ML-r²SCAN+U gives CuNi(O2)2 (P-1) a log moment slope with log volume of 0.9. ML-r2SCAN predicts that monoclinic V$_{15}$OsB$_{16}$ (No. 6) has a log moment slope with log volume of 9.2. ML-r2SCAN predicts that cubic Ir$_{4}$Zn$_{5}$Al (No. 216) has a log moment slope with log volume of 3.7. ML-r2SCAN gives Zr4Be2Cr2CuN7 (R-3) a log moment slope with log volume of 1.1. ML-r2SCAN predicts that Te3Co2Y3 (P-62m) has a log moment slope with log volume of 0.8. ML-r2SCAN predicts that orthorhombic ScCoPdAl (No. 47) has a log moment slope with log volume of 1.1. ML-r2SCAN predicts that tetragonal Sr$_{2}$CuO$_{2}$F$_{2}$ (No. 139) has a log moment slope with log volume of 0.1.